Pm3̄m TbZn (110)/Fm3̄m PtSn₂ (110), coincidence cell 4
functional: ML-r²SCAN+rVV10
contact potential: -0.85 eV

P2₁3 RhSi (110)/Pnma NiSi (001)
functional: ML-r²SCAN+rVV10
contact potential: 0.55 eV

Im3̄m Na (110)/P6₃/mmc Ti₂AlN (0001)
functional: ML-r²SCAN+rVV10
contact potential: -2.00 eV

C2/m NbTe₂ (201̄)/P6₃/mmc Cr₂AlC (0001)
functional: ML-r²SCAN+rVV10
contact potential: 0.24 eV

P42/mnm TaO2(101) on Pm-3n Cr3Si(111)
functional: ML-r²SCAN+rVV10
contact potential: -0.58 eV

Pm3̄m FeNi₃ (111)/Pm3̄m ZrRu (110)
functional: ML-r²SCAN+rVV10
contact potential: 0.77 eV

Fm3̄m Ir₂P (100)/Fm3̄m TbAs (100)
functional: ML-r²SCAN+rVV10
contact potential: 1.19 eV

I4₁/amd Sn (110)/I4/mcm W₅Si₃ (100)
functional: ML-r²SCAN+rVV10
contact potential: 0.14 eV

Imma BaAg₂ (011)/Fddd TiSi₂ (001)
functional: ML-r²SCAN+rVV10
contact potential: -1.49 eV

Im-3m Cs(110) on P4/nmm CuMnAs(001)
functional: ML-r²SCAN+rVV10
contact potential: -2.81 eV

P2₁/m Nb₂Se₃ (101̄)/Cmcm CaTi₂O₄ (001)
functional: ML-r²SCAN+rVV10
contact potential: 2.08 eV

C2/m NbAs2(20-1) on Pm-3m NbIr3(110), fit 3
functional: ML-r²SCAN+rVV10
contact potential: 0.57 eV